Estimates, from a fitted model

Columns: ML-estimated band-gap energy [eV]; ML-estimated volume per atom [Å³]; ML-estimated energy of formation [eV/atom]; ML-estimated dielectric constant ε_∞
lanthanum silver telluride LaAgTe2: 1.2 30.2 -1.2 10.0
Cd4Sb2Cl3: 1.9 27.5 -0.70 6.5
Sb0.06Dy1.94S3: 2.6 22.2 -2.3 7.0
BaSeO: 1.7 24.4 -2.0 5.3
Rb2CoSe2: 2.1 31.7 -1.0 3.84
P0.8As0.2 (P6_3/mmc): 0.37 19.94 -0.04 11.7
sodium magnesium phosphide NaMgP: 1.9 21.4 -0.77 6.0
NaAlSiS4: 4.2 22.8 -1.2 4.08